Within ML-r2SCAN, the (120) surface of Ba8SrCdSn7O17 (space group P-1) is found to have a predicted gap at face of 1.41 eV.
a (131)-oriented orthorhombic Cs<sub>2</sub>HfSeS<sub>2</sub> surface (space group Cmcm) was studied in ML-r2SCAN+rVV10, where its predicted gap at face equals 2.19 eV.
a (11-20)-oriented rhombohedral ZnGeO<sub>3</sub> surface (space group R3c) was studied in ML-r2SCAN, where its predicted gap at face equals 1.71 eV.
Within ML-r2SCAN+rVV10, a (110)-oriented tetragonal K<sub>2</sub>HgO<sub>2</sub> surface (space group I4/mmm) is found to have a predicted gap at face of 2.40 eV.
The (011) facet of La2GaTeO6 (space group P2_1/c, #14) was studied in ML-r2SCAN+U, where its predicted gap at face equals 1.10 eV.
a (10-1)-oriented monoclinic Ba<sub>6</sub>Sb<sub>2</sub>PN surface (space group P2<sub>1</sub>/c) was studied in ML-r2SCAN, where its predicted gap at face equals 0.85 eV.
The (103) surface of CdSiAs2 (space group I-42d) was studied in ML-r2SCAN, where its predicted gap at face equals 0.84 eV.
Within ML-r2SCAN, a (100)-oriented tetragonal GeO<sub>2</sub> surface (space group P4<sub>1</sub>2<sub>1</sub>2) is found to have a predicted gap at face of 3.16 eV.
Within ML-r2SCAN, the (010) surface of Sr5CaSnB4Se13 (space group P-1) is found to have a predicted gap at face of 1.88 eV.
Within ML-r2SCAN+rVV10, a (11-20)-oriented rhombohedral ZnIn<sub>4</sub>P<sub>4</sub>S surface (space group R3m) is found to have a predicted gap at face of 0.99 eV.
a (100)-oriented cubic SmN surface (space group Fm-3m) was studied in ML-r2SCAN (remark: 4f levels left out), where its predicted gap at face equals 0.19 eV.
a (001)-oriented monoclinic Mg<sub>3</sub>Nb<sub>2</sub>O<sub>8</sub> surface (space group C2/c) was studied in ML-r2SCAN, where its predicted gap at face equals 4.11 eV.
Within ML-r2SCAN, a (10-10)-oriented hexagonal TmInO<sub>3</sub> surface (space group P6<sub>3</sub>cm) (remark: 4f levels left out) is found to have a predicted gap at face of 2.26 eV.
Within ML-r2SCAN+U, the (31-1) surface of Mg4FeMoS8 (space group C2/c) is found to have a predicted gap at face of 0.26 eV.
Within ML-r2SCAN+U, a (011)-oriented triclinic LuV<sub>2</sub>O<sub>6</sub> surface (space group P-1) is found to have a predicted gap at face of 1.16 eV.
Within ML-r2SCAN+rVV10, a (123)-oriented tetragonal ZnAl<sub>2</sub>S<sub>4</sub> surface (space group I-4) is found to have a predicted gap at face of 2.61 eV.